Throughout this document, values are a machine-learned model's estimates of what the named functional would produce, not calculations or measurements. Some random noise has been added.

The ML-estimated HSE06 number for the defect-pair binding energy of one N atom in place of a host O atom as a nearest neighbour of Sb at a site normally held by O in MgO (remark: all defects neutral) is 0.88 eV.
With ML-estimated HSE06, the neutral complex binding energy for the 1NN complex of Na on the N sublattice with the Fe_i defect in orthorhombic Si2N2O is about 5.0 eV.
In this work, the neutral binding energy (referenced to the two isolated neutral defects, positive if pairing is favoured) for the first-neighbour pair formed by the Co-on-Si substitution and Co on the Zr sublattice in zircon, ZrSiO4 at the ML-estimated HSE06 level is 0.95 eV.
Within ML-estimated HSE06, the pair binding strength (energy by which the neutral pair lies below its separate neutral constituents) for the Sc interstitial directly beside the Te_As substitutional defect in zinc-blende AlAs comes to -0.01 eV.
